Values estimated by a neural network for materials that may not exist (not calculations)

ML-r²SCAN run on RbCO (Aem2) finished: heat of formation = -1.10 eV/atom
ML-HSE run on orthorhombic ordered Cs0.5Na0.5Br (Cmcm, #63), (111) surface, from the bulk band edges finished: VBM depth below vacuum = 6.47 eV